Surrogate-model predictions

- dihafnium sulfide (0001) deposited on niobium(111): ML-estimated r²SCAN+rVV10 separation work 3.71 J m⁻²
- manganese titanate (0001) deposited on zinc metasilicate (100): ML-estimated r²SCAN+rVV10 separation work 1.95 J m⁻²